Output of a DFT surrogate

With ML-r²SCAN+rVV10, we obtain for amorphous Si65Zr22Ti13 oxide (remark: a learned potential made the glass) an energy of formation from the elements of -3.14 eV per atom.

Calculations on β-Al0.75Ga1.25O3/β-Al1.5Ga0.5O3 on β-Al0.75In0.5Ga0.75O3(010) with an ML model of a dielectric-dependent hybrid + spin-orbit coupling (remark: this method failed a lab check) yield a valence band offset E_v(first layer) − E_v(second layer) of 0.18 eV.

Calculations on Cu(001)/In₂O₃(01−12) (corundum structure) with ML-r²SCAN+rVV10 with HSE06 band edges yield an n-type Schottky barrier of -0.09 eV.

With ML-r2SCAN meta-GGA, we obtain for the (111) surface plane of tetragonal La₆RhZn [I4/mmm] a surface energy per unit area of 0.80 J m-2.

With ML-r2SCAN meta-GGA, we obtain for the (301) surface plane of tetragonal Fe₂IrB₂ [P4/mbm] a surface energy per unit area of 2.34 J m-2.

With ML-r2SCAN meta-GGA, we obtain for the neutral C vacancy (V_C) in monoclinic BC₂ [C2/c] (C-rich) an E_f of 3.09 eV.

Calculations on monoclinic Sr₆La₉Ag₅Ir₅ [Pm] with ML-r2SCAN meta-GGA yield an ω_p of 1.70 eV.

Calculations on Ni2NbBO6 [Pnma] with ML-r²SCAN+U and HSE06 yield a static dielectric constant ε_0 of 11.8.

With ML-r2SCAN meta-GGA, we obtain for amorphous Hf91Mo9 oxynitride with 20% N (remark: a learned potential made the glass) a zero-frequency dielectric constant of 21.7.

With ML-r²SCAN+rVV10, we obtain for rhombohedral BiGaO₃ [R-3] (at 300 K) a k_L (no isotope scattering) of 8.0 W m-1 K-1.

With ML-r²SCAN+rVV10, we obtain for amorphous La₀.₈₆Hf₀.₁₄O₁.₅₇ (remark: a learned potential made the glass) a Young's modulus (Y) of 84 GPa.

Calculations on the (0001) surface of CaY3Pt2 [P-3] with ML-RPBE yield a work function of 2.67 eV.

Calculations on (Ta,V)O_x-inserted amorphous SiO₂/HfO₂ (inserted cations: 75% Ta, 25% V) with ML-r2SCAN meta-GGA (remark: a learned potential made the glass; this method failed a lab check; the HfO2 is largely crystalline) yield a ΔV_th of -0.285 V.

With ML-r2SCAN meta-GGA, we obtain for amorphous Ni50Ti31La19 oxide (remark: a learned potential made the glass) a zero-frequency dielectric constant of 20.0.

With ML-r²SCAN with HSE06 band edges, we obtain for interstitial Al in CuBeGaSe3 [Cm] (in the growth that favours it most) (remark: further charges may be stable) a defect formation energy E^f for a mid-gap Fermi level of 4.03 eV.

Calculations on H in an interstitial position (Hᵢ) in monoclinic Sr₃Si₂As₄ [C2/c] (in the growth that favours it most) with ML-r²SCAN+rVV10 with HSE06 band edges (remark: further charges may be stable) yield a defect formation energy E^f for a mid-gap Fermi level of 1.28 eV.

With ML-HSE06 + spin-orbit coupling, we obtain for In₀.₃₁₂₅Ga₀.₆₈₇₅As/Al₀.₁₂₅Ga₀.₈₇₅As₀.₉₃₇₅Sb₀.₀₆₂₅, coherently strained to (001)-oriented InP (remark: this method failed a lab check) a valence band offset E_v(first layer) − E_v(second layer) of -0.08 eV.

With ML-r2SCAN meta-GGA, we obtain for the (100) surface plane of triclinic Nd₃Hf₆B₄Te₂S₄ [P-1] a work function of 3.84 eV.

Calculations on orthorhombic K₂Pd₃Te₄ [Fmmm] with ML-r2SCAN meta-GGA yield a high-frequency dielectric constant ε_∞ of 10.1.

With ML-HSE06 on a learned potential's paths, we obtain for O migration by the interstitial mechanism in Sm2Zr2O7 [Fd-3m] (charge: -2, path: the easiest) an E_mig of 1.77 eV.

Calculations on monoclinic Fe₁₅Ir₃Se₂O₃₀ [C2/m] with ML-r²SCAN+U yield a formation energy per atom of -1.39 eV per atom.

With ML-r2SCAN meta-GGA, we obtain for orthorhombic V₄Fe₃Si₅B₃ [Ibam] a formation energy per atom of -0.48 eV per atom.

Calculations on an AgSbF₆(110) [Ia-3]/WSe₂(0001) [P6₃/mmc] stack with ML-r²SCAN+rVV10 with HSE06 band edges yield a valence band offset E_v(film) − E_v(substrate) of -2.85 eV.

Calculations on a dilute In solute in Ta [Im-3m] with ML-r2SCAN meta-GGA yield an E_sol relative to the pure solute element of 0.12 eV.

With ML-r2SCAN meta-GGA, we obtain for the (110) surface plane of cubic Au₄BiSb [F-43m] a work function of 4.58 eV.

Calculations on Ni(111) on LaScO3(100) (orthorhombic perovskite structure) with ML-r²SCAN+rVV10 with HSE06 band edges yield an n-type Schottky barrier of 2.43 eV.

Calculations on MnRu4P3 [P4/mmm] with ML-r2SCAN meta-GGA yield a compression modulus of 237 GPa.

With an ML model of a dielectric-dependent hybrid + spin-orbit coupling, we obtain for PbHfO3/BaZr0.5Sn0.5O3 on NdScO3(001) (remark: this method failed a lab check) a conduction band offset E_c(second layer) − E_c(first layer) of 2.08 eV.

With ML-HSE06 hybrid DFT, we obtain for Sr2IrSnSi2O10 [Pna21] a static dielectric constant ε_0 of 11.0.

Calculations on a Ba₃In₂O₆(001) [I4/mmm]/Si(100) [Fd-3m] stack, fit 2 with ML-r²SCAN+rVV10 with HSE06 band edges yield a valence band offset E_v(film) − E_v(substrate) of -1.76 eV.

With ML-r²SCAN with HSE06 band edges, we obtain for AlN(10-10) contacted by Yb₃Si₅ (remark: this method failed a lab check) an n-type Schottky barrier of 2.46 eV.

Calculations on amorphous Ge₀.₂₂As₀.₁Te₀.₂S₀.₄₈ with ML-r²SCAN+D3 (remark: a learned potential made the glass) yield a form. energy of -0.13 eV per atom.